Estimated by a model fitted to DFT

the orthorhombic PdS2(001)/SiO2(001) [I-42d] interface was studied in ML-estimated r2SCAN+rVV10, where its work of separation W_sep equals 0.5 J m-2.
the cubic Sc3InN(110)/cubic Ir(100) interface was studied in ML-estimated r2SCAN+rVV10, where its work of separation W_sep equals 4.4 J m-2.
Pm-3m NdHg(110) on R-3m KErTe2(10-14) was studied in ML-estimated r2SCAN+rVV10 (remark: this method failed a lab check: work of separation), where its work of separation W_sep equals 1.1 J m-2.
the orthorhombic CaAg(010)/hexagonal AlN(10-10) interface was studied in ML-estimated r2SCAN+rVV10 (remark: this method failed a lab check: work of separation), where its work of separation W_sep equals 1.7 J m-2.
the trigonal GaPO4(0001)/orthorhombic PbBr2(001) interface was studied in ML-estimated r2SCAN+rVV10, where its work of separation W_sep equals 1.1 J m-2.
Within ML-estimated r2SCAN+rVV10, Fm-3m Cu(100) on I-42d ZnSnSb2(110) (remark: this method failed a lab check: work of separation) is found to have a work of separation W_sep of 1.8 J m-2.
the trigonal SiTe2(0001)/cubic Co2MnSi(111) interface was studied in ML-estimated r2SCAN+rVV10, where its work of separation W_sep equals 3.1 J m-2.
Within ML-estimated r2SCAN+rVV10, the L21 Co2MnSn(100)/β′-NbRu(101) interface is found to have a work of separation W_sep of 4.7 J m-2.
Within ML-estimated r2SCAN+rVV10, the cubic Fe4N(111)/rhombohedral KLaTe2(0001) interface (remark: this method failed a lab check: work of separation) is found to have a work of separation W_sep of 0.4 J m-2.
the D022 NbGa3(112)/L12 VIr3(110) interface was studied in ML-estimated r2SCAN+rVV10, where its work of separation W_sep equals 4.4 J m-2.
the tetragonal Mo3B2(110)/TaN(10-11) [P-6m2] interface was studied in ML-estimated r2SCAN+rVV10, where its work of separation W_sep equals 4.5 J m-2.
Within ML-estimated r2SCAN+rVV10, P63/mmc Re(0001) on Imm2 Cu2SnTe3(010) is found to have a work of separation W_sep of 2 J m-2.